Tl impurity in Pd at T = 800 K / ML-DFT (r2SCAN) / grain-boundary segregation free energy ΔG_seg -0.25 eV
S in Co at 650 K / ML-DFT (r2SCAN) / grain-boundary segregation free energy ΔG_seg -1.04 eV
Cl impurity in Ta at T = 500 K / ML-DFT (r2SCAN) / grain-boundary segregation free energy ΔG_seg -1.94 eV
Be in Pd at 850 K / ML-DFT (r2SCAN) / grain-boundary segregation free energy ΔG_seg -0.51 eV
Pb impurity in Pd at T = 800 K / ML-DFT (r2SCAN) / grain-boundary segregation free energy ΔG_seg -0.32 eV
N impurity in Al at T = 650 K / ML-DFT (r2SCAN) / grain-boundary segregation free energy ΔG_seg -0.34 eV
K impurity in Ag at T = 500 K / ML-DFT (r2SCAN) / grain-boundary segregation free energy ΔG_seg -0.86 eV
Be impurity in Rh at T = 600 K / ML-DFT (r2SCAN) / grain-boundary segregation free energy ΔG_seg -0.59 eV
Mo in Ru at 600 K / ML-DFT (r2SCAN) / grain-boundary segregation free energy ΔG_seg -0.15 eV
K impurity in Ni at T = 600 K / ML-DFT (r2SCAN) / grain-boundary segregation free energy ΔG_seg -2.01 eV
Se impurity in Cu at T = 500 K / ML-DFT (r2SCAN) / grain-boundary segregation free energy ΔG_seg -0.83 eV
Be in Mo at 550 K / ML-DFT (r2SCAN) / grain-boundary segregation free energy ΔG_seg -1.36 eV
Ti impurity in Mo at T = 750 K / ML-DFT (r2SCAN) / grain-boundary segregation free energy ΔG_seg -0.10 eV
Tc impurity in Au at T = 650 K / ML-DFT (r2SCAN) / grain-boundary segregation free energy ΔG_seg -0.10 eV
O impurity in Cu at T = 750 K / ML-DFT (r2SCAN) / grain-boundary segregation free energy ΔG_seg -0.81 eV
F in Al at 450 K / ML-DFT (r2SCAN) / grain-boundary segregation free energy ΔG_seg -0.78 eV
Zr in Ag at 400 K / ML-DFT (r2SCAN) / grain-boundary segregation free energy ΔG_seg -0.19 eV
Tc impurity in Ir at T = 900 K / ML-DFT (r2SCAN) / grain-boundary segregation free energy ΔG_seg -0.06 eV
S impurity in Al at T = 750 K / ML-DFT (r2SCAN) / grain-boundary segregation free energy ΔG_seg -1.03 eV
Au impurity in Al at T = 500 K / ML-DFT (r2SCAN) / grain-boundary segregation free energy ΔG_seg -0.45 eV
Hf impurity in Al at T = 800 K / ML-DFT (r2SCAN) / grain-boundary segregation free energy ΔG_seg -0.32 eV
Fe in Ag at 650 K / ML-DFT (r2SCAN) / grain-boundary segregation free energy ΔG_seg -0.10 eV
Zn impurity in Ru at T = 600 K / ML-DFT (r2SCAN) / grain-boundary segregation free energy ΔG_seg -0.47 eV
Ir impurity in Ni at T = 550 K / ML-DFT (r2SCAN) / grain-boundary segregation free energy ΔG_seg -0.21 eV
cadmium in hexagonal close-packed cobalt at 600 K / ML-DFT (r2SCAN) / grain-boundary segregation free energy ΔG_seg -0.59 eV
Rh impurity in Ni at T = 650 K / ML-DFT (r2SCAN) / grain-boundary segregation free energy ΔG_seg -0.25 eV
Y in Ag at 700 K / ML-DFT (r2SCAN) / grain-boundary segregation free energy ΔG_seg -0.39 eV
Pd impurity in Au at T = 400 K / ML-DFT (r2SCAN) / grain-boundary segregation free energy ΔG_seg -0.05 eV
F impurity in Ni at T = 750 K / ML-DFT (r2SCAN) / grain-boundary segregation free energy ΔG_seg -1.43 eV
Mg in Ag at 900 K / ML-DFT (r2SCAN) / grain-boundary segregation free energy ΔG_seg -0.13 eV
C impurity in Al at T = 650 K / ML-DFT (r2SCAN) / grain-boundary segregation free energy ΔG_seg -0.47 eV
Y impurity in Au at T = 600 K / ML-DFT (r2SCAN) / grain-boundary segregation free energy ΔG_seg -0.43 eV